Machine-learning estimates, not calculations

Formula  Functional  Remark  Work of separation [J/m²]
ScPt(110) on strontium metaniobate (010)  ML-r2SCAN+rVV10  this method failed a lab check: work of separation  1.5
hafnium dihydride (112) on silica(001) (P4_12_12)  ML-r2SCAN+rVV10  this method failed a lab check: work of separation  2.4
P21/c Ca3WO6(010) on I4/mcm AgAuF4(110)  ML-r2SCAN+rVV10  -  1
dinickel germanide (001) on silica(110) (I-42d)  ML-r2SCAN+rVV10  this method failed a lab check: work of separation  1.8
LaRh(010) on B13C2(0001)  ML-r2SCAN+rVV10  -  3.1
niobium carbide (100) on magnesium silicon nitride (100)  ML-r2SCAN+rVV10  this method failed a lab check: work of separation  1.5
fcc cobalt(110) on magnesium diboride (10-11)  ML-r2SCAN+rVV10  -  3.2
TaIr3(100) on cubic praseodymium(III) oxide (100)  ML-r2SCAN+rVV10  this method failed a lab check: work of separation  2.2
lead sulfide (100) on ScNiBi(110)  ML-r2SCAN+rVV10  -  1.3
barium hexafluorogermanate (10-10) on magnesium silicon nitride (010)  ML-r2SCAN+rVV10  -  0.8
Nb5Ge3(101) on tungsten diselenide (0001)  ML-r2SCAN+rVV10  this method failed a lab check: work of separation  0.9
lithium chloride (100) on cubic cadmium sulfide (110)  ML-r2SCAN+rVV10  -  0.3
osmium(0001) on indium phosphide (110)  ML-r2SCAN+rVV10  this method failed a lab check: work of separation  2.8
titanium nitride (100) on potassium aurate (001)  ML-r2SCAN+rVV10  this method failed a lab check: work of separation  0.2
Al3Sc(111) on Li3PO4(010) (lithiophosphate structure)  ML-r2SCAN+rVV10  this method failed a lab check: a work of adhesion's change between two substrates  0.9
titanium aluminide (001) on ruthenium ditelluride (110)  ML-r2SCAN+rVV10  this method failed a lab check: work of separation  3.4
P63/mmc Ti3SiC2(0001) on P4/mbm YB4(110)  ML-r2SCAN+rVV10  -  4.5
Pt3Sn(111)/K2NiF4-structured strontium orthotitanate (001)  ML-r2SCAN+rVV10  this method failed a lab check: a work of adhesion's change between two substrates  1
calcium metaantimonate (10-11) on potassium cuprate(III) (010)  ML-r2SCAN+rVV10  -  0.3
titanium trialuminide (101) on SrMg(110)  ML-r2SCAN+rVV10  -  1.9
TbMg(110) on platinum digermanide (101)  ML-r2SCAN+rVV10  -  2.7
Hf3Al3C5(0001) on MgPd(111)  ML-r2SCAN+rVV10  -  3
titanium disilicide (021) (Cmcm) on beryllium sulfide (110)  ML-r2SCAN+rVV10  this method failed a lab check: work of separation  0.5
C2/m HgCdO2(100) on P21/c HfO2(10-1)  ML-r2SCAN+rVV10  -  1.5